# ML estimates for known or invented materials

| Compound | Symmetry | Case | Functional | Remark | Result |
|---|---|---|---|---|---|
| calcium metavanadate | C2/m, #12 | Na-on-Ca substitution (Na_Ca), in the growth that favours it most | ML-r2SCAN with HSE06 band edges | further charges may be stable | formation energy (EF = Eg/2) 0.81 eV |
| Ag2CdZn3Ga2S8 | P1, #1 | Y-on-Ag substitution (Y_Ag) | ML-r2SCAN with HSE06 band edges | further charges may be stable | charge-state transition level (0/+1) referenced to the VBM 2.42 eV |
| Ccce AuSn4(010) on I4mm Pb2ZrTiO6(110) [perovskite (100)] | - | - | ML-r2SCAN+rVV10 with HSE06 band edges | this method failed a lab check | φBn 1.03 eV |
| amorphous As30Ge26Se29Te15 | - | - | ML-HSE06 hybrid DFT | a learned potential made the glass | predicted band gap excluding tail states 1.65 eV |
| P6_3/mmc MoTe2(0001) with a P6_3mc BeO(10-10) overlayer | - | - | ML-r2SCAN+rVV10 | this method failed a lab check | work of separation per unit area 0.36 J/m2 |
| Cs4S6Bi5Sb6 | F23, #196 | temperature: 300 | ML-r2SCAN meta-GGA | - | r2SCAN-BTE orientationally averaged lattice thermal conductivity at 300 K in the isotopically pure limit 0.240 W/(m K) |
| Na7Cu8AgAs8S21O3 | P2_1, #4 | - | ML-r2SCAN+rVV10 | - | CBM effective mass 1.33 m0 |
| ZrRhGaSi4 | P4/mmm, #123 | - | ML-r2SCAN meta-GGA | - | bulk modulus B0 136 GPa |
| MnCoSi4 | I4/m | - | ML-r2SCAN meta-GGA | - | elastic shear modulus 99 GPa |
| a-As-Te-Ge (30 at.% Te and 26 at.% Ge, balance As) | - | - | ML-r2SCAN with HSE06's shift | a learned potential made the glass; this method failed a lab check | predicted Tauc gap 0.59 eV |
| Li3Mn2TaO6 | Fddd, #70 | - | ML-r2SCAN+U | - | CBM effective mass 1.54 m0 |
| BaLaCrVO6 | Pc, #7 | - | ML-r2SCAN+U | - | hole eff. mass 7.8 m0 |
| CuCo2O3 | R3m | - | ML-r2SCAN, quasi-harmonic to first order | - | mean linear thermal expansion coefficient at 300 K from r2SCAN 6.9 10⁻⁶/K |
| V3AuC | Pm-3m, #221 | - | ML-r2SCAN meta-GGA | - | free-carrier plasma frequency 1.97 eV |
| a-Sb-Si-Te-As (12 at.% Si, 8 at.% Te and 5 at.% As, balance Sb) | - | - | ML-r2SCAN+rVV10 | a learned potential made the glass | density 5.72 g/cm³ |
| Tl2BaSe2 | P-3m1 | - | ML-r2SCAN meta-GGA | - | high-frequency dielectric constant ε∞ (r2SCAN) 7.07 |